Estimates from a network trained on simulations for real and hypothetical materials (not simulated directly).

Q: What does ML-HSE06 give for tetragonal Si17Se2 [P-4m2, tetragonal]?
A: The estimated band gap Eg is 0.78 eV.

Q: What does ML-HSE06 give for monoclinic Li3NbV2Cd2O10 [Cm, monoclinic]?
A: The estimated band gap Eg is 2.86 eV.

Task: estimate the ML-HSE06 result for MgMnVF6 [P1].
Answer: estimated band gap Eg 3.49 eV

Task: estimate the ML-HSE06 result for rhombohedral Sr3(O2)4 [R-3, rhombohedral].
Answer: estimated band gap Eg 3.13 eV

Task: estimate the ML-HSE06 result for PbPtCl6 [R-3m].
Answer: estimated band gap Eg 2.55 eV

Task: estimate the ML-GW (G0W0 from r²SCAN) result for orthorhombic TiMnI4O10 [Cmcm, orthorhombic].
Answer: estimated band gap Eg 2.99 eV

Task: estimate the ML-HSE06 result for tetragonal Mg38Al3Sb26N3 [P4/nmm, tetragonal].
Answer: estimated band gap Eg 0.57 eV

Q: What does ML-HSE06 give for monoclinic KCdBSe3 [Cc, monoclinic]?
A: The estimated band gap Eg is 2.99 eV.

Task: estimate the ML-HSE06 result for rhombohedral YReNSeF2 [R-3m, rhombohedral].
Answer: estimated band gap Eg 1.64 eV

Task: estimate the ML-HSE06 result for orthorhombic Bi2NbSbO8 [Cmmm, orthorhombic].
Answer: estimated band gap Eg 2.05 eV

Q: What does ML-HSE06 give for Ba3VO5 [I41/amd]?
A: The estimated band gap Eg is 2.34 eV.

Task: estimate the ML-HSE06 result for triclinic SmVBi2O7 [P-1, triclinic] (remark: 4f levels left out).
Answer: estimated band gap Eg 3.92 eV